Q: What does ML-r2SCAN+U shifted to the HSE06 gap give for Na4Ce3O7(GaO3) in Amm2?
A: The direct absorption at 589 nm is 0.0 per μm.

Q: What does ML-r2SCAN+rVV10 shifted to the HSE06 gap give for Rb6TeAu2C in P42/mcm?
A: The direct absorption at 589 nm is 5.1 per μm.